Output of a DFT surrogate for materials that may not exist:

ML-HSE06 gives Sb substituting for Se in AlSiSe3 (space group P-31m, #162) (remark: further charges may be stable) an E(+1/0) - E_VBM of 1.11 eV.

ML-HSEsol predicts that CaSi2Se5 (space group Cmce, #64) has an estimated E_gap of 2.85 eV.

ML-r2SCAN predicts that Ru2Si in contact with 4H-SiC(000-1) has an interface energy of 1.46 J/m^2.

an ML model of a dielectric-dependent hybrid+SOC gives the junction between LaxBi1−xScO3 (x = 0.5) and SrTixGe1−xO3 (x = 0.75), pseudomorphic on PrScO3(001) (remark: this method failed a lab check) a valence-band edge of La0.5Bi0.5ScO3 above that of SrTi0.75Ge0.25O3 of 0.48 eV.

ML-HSE06+SOC predicts that the junction between CdxMg1−xS (x = 0.4375) and GaSb, pseudomorphic on InP(110) (remark: this method failed a lab check) has a conduction-band edge of GaSb above that of Cd0.4375Mg0.5625S of 0.25 eV.

ML-r2SCAN predicts that LiAl3S5 (space group Pbam, #55) (remark: without LO-TO splitting) has a highest Γ-point phonon frequency of 539 cm-1.

ML-r2SCAN predicts that Y3Sc30Ga9Te11 (space group P-4m2, #115) has a G of 46.7 GPa.

ML-r2SCAN+rVV10 with HSE06 band edges gives the interface between Pt(111) and KBr(110) a barrier height Φ_Bn of 2.92 eV.

ML-r2SCAN with HSE06 band edges predicts that Mn substituting for Ca in CaH2P2O7 (space group C2/c, #15) (under the most favorable growth conditions for the defect) (remark: further charges may be stable) has a midgap formation energy of 0.30 eV.

ML-r2SCAN+rVV10 gives Ga32.6B9.2O49.5N8.7 glass (remark: a learned potential made the glass) a ΔE_form of -1.87 eV atom⁻¹.

an ML model of a dielectric-dependent hybrid+SOC gives the junction between AgNbO3 and SrHfO3, pseudomorphic on KTaO3(001) (remark: this method failed a lab check) a valence-band edge of AgNbO3 above that of SrHfO3 of 1.20 eV.

ML-r2SCAN predicts that K2Nd2VCu3Se6S2 (space group Fdd2, #43) has an effective mass (holes) of 1.92 m_e.